Machine-learning estimates for real and hypothetical materials:

When PbCdF4 [P4/mmm] is calculated with ML-r2SCAN meta-GGA, the basal-plane hole effective mass is 1.8 m_e. We ran ML-r2SCAN meta-GGA on LiBaSeF [P4/nmm] and found that its basal-plane hole effective mass is 0.9 m_e. We ran ML-r2SCAN meta-GGA on Na6MnS4 [P42/nmc] and found that its basal-plane hole effective mass is 9 m_e. When Ba2 S1 Te1 [R-3m] is calculated with ML-r²SCAN+rVV10, the basal-plane hole effective mass is 0.7 m_e. When B1 Mg2 P1 Te6 [R-3] is calculated with ML-r²SCAN+rVV10, the basal-plane hole effective mass is 0.6 m_e. We ran ML-r²SCAN+U on Ir1 O6 Rh1 W1 [P321] and found that its basal-plane hole effective mass is 3 m_e. When K1 Sb1 Sn3 Te5 [R3m] is calculated with ML-r²SCAN+rVV10, the basal-plane hole effective mass is 0.28 m_e. We ran ML-r²SCAN+rVV10 on Cs2PtI2F4 [I4/mmm] and found that its basal-plane hole effective mass is 2.5 m_e. When NaSn2(AsO4)3 [R-3c] is calculated with ML-r2SCAN meta-GGA, the basal-plane hole effective mass is 2.1 m_e. We ran ML-r2SCAN meta-GGA on Ge1 O6 Rb2 Te1 [R3] and found that its basal-plane hole effective mass is 11 m_e. We ran ML-r²SCAN+rVV10 on K2Pd(OH)6 [P-3] and found that its basal-plane hole effective mass is 7 m_e. We ran ML-r²SCAN+rVV10 on Ca1 Hg1 Te2 [I-42d] and found that its basal-plane hole effective mass is 1.5 m_e. We ran ML-r2SCAN meta-GGA on F4 H2 Rb1 Tl1 [I422] and found that its basal-plane hole effective mass is 1.4 m_e. When CsSn2I5 [I4/mcm] is calculated with ML-r²SCAN+rVV10, the basal-plane hole effective mass is 1.2 m_e. When F4 N2 O3 [P-421m] is calculated with ML-r²SCAN+rVV10, the basal-plane hole effective mass is 20 m_e. When Cd3 Cl8 Pa1 [R-3m] is calculated with ML-r²SCAN+U+rVV10, the basal-plane hole effective mass is 15 m_e. We ran ML-r²SCAN+rVV10 on InNiSe3 [P-31m] and found that its basal-plane hole effective mass is 1.2 m_e. When Ca2 Cr1 Ga3 O8 [R-3m] is calculated with ML-r²SCAN+U, the basal-plane hole effective mass is 9 m_e. We ran ML-r²SCAN+rVV10 on Ac1 Cs1 Po2 [R-3m] and found that its basal-plane hole effective mass is 0.6 m_e. When Cl1 F1 I1 La1 [R3m] is calculated with ML-r²SCAN+rVV10, the basal-plane hole effective mass is 1.4 m_e. When Ca3 Ge4 [P63/m] is calculated with ML-r2SCAN meta-GGA, the basal-plane hole effective mass is 1.6 m_e. When At1 F3 Mg2 [P-3m1] is calculated with ML-r²SCAN+U+rVV10, the basal-plane hole effective mass is 0.6 m_e. When Ba1 Mg1 Na2 O8 P2 [P-3] is calculated with ML-r2SCAN meta-GGA, the basal-plane hole effective mass is 7 m_e. We ran ML-r²SCAN+rVV10 on Ag1 As2 Ga3 Te2 [P-4m2] and found that its basal-plane hole effective mass is 0.4 m_e.